Surrogate-model predictions

crystal	space group	case	method	result
m-ZrO$_{2}$	-	nearest-neighbor $\mathrm{Ga_{Zr}}$–$\mathrm{In_{Zr}}$ pair	estimated HSE	binding energy of the complex (positive means attraction) for ($\mathrm{Ga_{Zr}}$–$\mathrm{In_{Zr}}$)$^{0}$ formed from $\mathrm{Ga_{Zr}}^{0}$ + $\mathrm{In_{Zr}}^{0}$ 1.36 eV
α-quartz SiO$_{2}$	P3$_{2}$21, #154	nearest-neighbor $\mathrm{Vac_{O}}$–$\mathrm{F_{i}}$ pair	ML-HSE	binding energy of the complex (positive means attraction) for ($\mathrm{Vac_{O}}$–$\mathrm{F_{i}}$)$^{-1}$ formed from $\mathrm{Vac_{O}}^{0}$ + $\mathrm{F_{i}}^{-1}$ 0.49 eV
ZnO	-	nearest-neighbor $\mathrm{Al_{Zn}}$–$\mathrm{Mo_{Zn}}$ pair	ML-predicted HSE	binding energy of the complex (positive means attraction) for Fermi energy at the valence band edge -1.41 eV
m-HfO$_{2}$	-	nearest-neighbor $\mathrm{In_{Hf}}$–$\mathrm{Se_{O}}$ pair	estimated HSE	binding energy of the complex (positive means attraction) for neutral pair from neutral constituents 1.79 eV